| formula | symmetry | system | method | remark | result |
|---|---|---|---|---|---|
| GaRh₃Y (211) surface | I4mm | - | ML-RPBE | - | adsorption energy of O by RPBE -0.7 eV |
| Mo₃NaRbO₁₀ | Pnma | - | ML-DD-RSH-CAM | - | estimated band gap 5.9 eV |
| MgPtBr6 | R-3 | (11-20) surface | ML-r2SCAN | - | surface energy 0.1 J/m² |
| amorphous hafnium zirconium bismuth aluminum oxide (Hf₀.₆₂Zr₀.₁₄Bi₀.₁₃Al₀.₁₁O₁.₈₈) | - | - | ML-r2SCAN | a learned potential made the glass | static dielectric constant 20 |
| Rh₂Ca₃P₃ | Cmcm | - | ML-r2SCAN | - | energy of formation -1.1 eV per atom |
| HfY on amorphous ZrO2 with 2 O/nm² between them | - | - | ML-r2SCAN | a learned potential made the glass | unrelaxed work of separation 4.6 J/m² |
| Fm-3m K2Te(111) on Fm-3m MnS(100) | - | - | ML-r2SCAN+rVV10 with HSE06 band edges | - | valence offset (film less substrate) 0.0 eV |
| ordered ZrGe₀.₇₅Si₀.₂₅ | P2₁/m | neutral Si monovacancy (VSi), Si-rich chemical potentials | ML-r2SCAN | - | defect formation energy 2.4 eV |
| amorphous La73Al27 oxide | - | - | ML-r2SCAN+rVV10 | a learned potential made the glass | density 5.6 g/cm³ |
| Cu₃Ga₆Mg₃Ca₈ | R3̄m | - | ML-r2SCAN | - | bulk modulus 43 GPa |
| Bi₂SrS₄ | Pnma | - | ML-r2SCAN+rVV10 | without LO-TO splitting | top optical phonon 298 cm⁻¹ |
| tungsten (W) | Pm3̄n | isolated Pt solute atom | ML-r2SCAN | - | heat of solution from its element -0.1 eV |
| IrAsGa | P2₁/c | - | ML-r2SCAN | - | electronic permittivity 22 |
| Rh4Si3P | Pm | (111) surface | ML-r2SCAN | - | adsorption energy of H2O by r2SCAN -0.8 eV |
| Os(0001)/FeB-structured TiB(210) interface | - | - | ML-r2SCAN+rVV10 | this method failed a lab check | work of separation 5.1 J/m² |
| cubic MgAg(111) contact to cubic Mg₂Sn(111) | - | - | ML-r2SCAN+rVV10 with HSE06 band edges | this method failed a lab check | electron barrier 0.0 eV |
| Ga₇Fe₅Nd | Imm2 | - | ML-r2SCAN | - | shear modulus 65 GPa |
| Fe₄VGe (100) surface | C2/m | - | ML-r2SCAN | - | surface energy 2.1 J/m² |
| interface of Ba₀.₅Ca₀.₅Hf₀.₂₅Sn₀.₇₅O₃ with CaSnO₃ grown on PrScO₃(001) | - | - | an ML model of a dielectric-dependent hybrid + SOC | this method failed a lab check | hole barrier from the first layer into the second 0.0 eV |
| Ti₂Pd/ZnTe(001) Schottky junction | - | - | ML-r2SCAN with HSE06 band edges | this method failed a lab check | electron barrier 1.2 eV |
| cupric sulfide (CuS) | C2/c | - | ML-r2SCAN | - | plasma frequency 3.3 eV |
| Ta₅Hf | I4/mcm | - | ML-r2SCAN | - | estimated band gap 0.0 eV |
| VFeTe₂ | Imm2 | Te-site H (H(Te)), growth conditions giving the lowest defect formation energy | ML-r2SCAN with HSE06 band edges | further charges may be stable | formation energy with Fermi level in mid gap 2.1 eV |
| Tm₂LiPS₂ | Cm | - | ML-r2SCAN | without LO-TO splitting | top optical phonon 391 cm⁻¹ |
| amorphous Ge-Se-In (36 at.% Se and 11 at.% In, balance Ge) | - | - | ML-r2SCAN+rVV10 | a learned potential made the glass | formation energy -0.1 eV/atom |
| Ir3Ta on amorphous SiO2 | - | - | ML-r2SCAN | a learned potential made the glass | unrelaxed work of separation 1.0 J/m² |
| amorphous As55Ta29Mg16 oxide | - | - | ML-r2SCAN | a learned potential made the glass | formation energy -2.4 eV/atom |
| ZnMgGe (111) surface | Cmmm | - | ML-r2SCAN | - | work function 4.0 eV |
| In₅CuTe₈ (111̄) surface | C2 | from the bulk band edges | ML-r2SCAN+rVV10 | - | ionization potential 5.2 eV |
| Ba₂GeSe₂S₂ | P1̄ | - | ML-r2SCAN | - | hole mass 1.0 m_e |
| amorphous Al12Sb9Se79 | - | - | an ML model of a learned potential | - | density 4.3 g/cm³ |
| monolayer MoSi₂N₄ in contact with IrTe₂ | - | - | ML-r2SCAN+rVV10 | - | unrelaxed work of separation 0.3 J/m² |